Machine-learning estimates (not calculations).

Ir3Ni deposited on a-ZrO2, with 4.5 interfacial O atoms per nm² by ML-r2SCAN meta-GGA (remark: a learned potential made the glass; this method failed a lab check) => gate electrode EWF 5.29 eV
Ru3Ir on amorphous HfO2 with 4.5 O/nm² between them by ML-r2SCAN meta-GGA (remark: a learned potential made the glass; this method failed a lab check) => gate electrode EWF 5.11 eV
crystalline AlW on amorphous HfO2 with 7 O/nm² between them by ML-r2SCAN meta-GGA (remark: a learned potential made the glass; this method failed a lab check) => gate electrode EWF 3.83 eV
crystalline Zr3Ni deposited on a-Al2O3, with 2 interfacial O atoms per nm² by ML-r2SCAN meta-GGA (remark: a learned potential made the glass; this method failed a lab check) => gate electrode EWF 3.61 eV
Sc3Mg deposited on a-HfO2 by ML-r2SCAN meta-GGA (remark: a learned potential made the glass; this method failed a lab check) => gate electrode EWF 3.32 eV
crystalline Hf3TaN4 deposited on a-HfO2, with 4.5 interfacial O atoms per nm² by ML-r2SCAN meta-GGA (remark: a learned potential made the glass; this method failed a lab check) => gate electrode EWF 3.97 eV
crystalline WRu on amorphous HfSiO4 by ML-r2SCAN meta-GGA (remark: a learned potential made the glass; this method failed a lab check) => gate electrode EWF 4.53 eV
Re3Ta deposited on a-Al2O3 by ML-r2SCAN meta-GGA (remark: a learned potential made the glass; this method failed a lab check) => gate electrode EWF 4.09 eV